Estimated by a model fitted to DFT

Q: What does estimated r2SCAN+rVV10 give for I4/m Nb4N5(001) on P63/mmc TiSe(10-10)?
A: The work of separation is 0.9 J/m².

Q: What does estimated r2SCAN+rVV10 give for Cmcm HfTe5(010) on Cmcm BaZnOS(011) (remark: this method failed a lab check: work of separation)?
A: The work of separation is 0.38 J/m².

Q: What does estimated r2SCAN+rVV10 give for tetragonal BaMoO4(112) covered by cubic LaRh2(100) (remark: this method failed a lab check: work of separation)?
A: The work of separation is 1.11 J/m².

Q: What does estimated r2SCAN+rVV10 give for rhombohedral RbNdO2(0001) covered by trigonal CaIr2P2(10-10)?
A: The work of separation is 0.72 J/m².

Task: estimate the estimated r2SCAN+rVV10 result for cubic Sr3SnO(110) covered by L10 NbIr(101).
Answer: work of separation 1.43 J/m²

Task: estimate the estimated r2SCAN+rVV10 result for trigonal CaMg2Sb2(0001) covered by cubic BAs(110).
Answer: work of separation 0.48 J/m²

Task: estimate the estimated r2SCAN+rVV10 result for trigonal ZrSe2(0001) covered by hexagonal V2AlC(10-10) (remark: this method failed a lab check: work of separation).
Answer: work of separation 0.7 J/m²

Q: What does estimated r2SCAN+rVV10 give for the Ir(001)/NiSi(210) interface (remark: this method has passed no lab check, and failed one on pairs that react)?
A: The work of separation is 4.63 J/m².

Q: What does estimated r2SCAN+rVV10 give for B2 HoMg(110) covered by orthorhombic YSi(111)?
A: The work of separation is 1.97 J/m².

Q: What does estimated r2SCAN+rVV10 give for hexagonal Tb(0001) covered by trigonal ZrTe2(0001)?
A: The work of separation is 1.91 J/m².

Task: estimate the estimated r2SCAN+rVV10 result for P63/mmc Hf2S(0001) on I4/mmm SrGa4(101).
Answer: work of separation 2.95 J/m²

Task: estimate the estimated r2SCAN+rVV10 result for P63/mmc Hf2S(0001) on Fm-3m LaTe(100).
Answer: work of separation 1.88 J/m²